Estimates, from a fitted model

For each compound: ML-estimated formation energy [eV/atom]; ML-estimated thermal conductivity [W/(cm K)]
Li8GeS6 | -1.33 0.030
Ga5Co2 (P63/mmc) | -0.27 0.08
Ho0.85Fe0.15AlO3 | -3.58 0.046
La0.96Nd0.04H0.92I2 | -1.57 0.018
SMoO4 | -1.56 0.032
ordered Zr0.5Ti0.5S2 | -1.59 0.042
Ca2In2O5 (#46) | -2.48 0.041
LaTlCl5 (#14) | -1.98 0.0065
BaCs2P2Cl2O6 (#141) | -2.72 0.009
Rb11Cd6SeCl6Br21 | -1.51 0.0046
Ba0.78Sr0.22O | -2.89 0.015
O2F (dioxygen monofluoride) (#191) | -0.02 0.027
La6Zr2S8O5 | -2.97 0.018
Al1.09Zn1.91Hf (#221) | -0.41 0.52
NiBi2 | -0.02 0.18
Li3Eu2Cl7 | -2.45 0.012
Li3FeF6 | -2.95 0.033
Cs3GaH6 | -0.30 0.012
La0.99Pr0.01O1.4H0.2 | -3.46 0.021
Li2MoP2O7 | -2.43 0.034
Gd4Nb16Fe4Hg11 | -0.10 0.13
Co2S3 (cobalt sesquisulfide) | -0.53 0.077
AsBrO | -0.94 0.018
C2TiGe | -0.13 0.38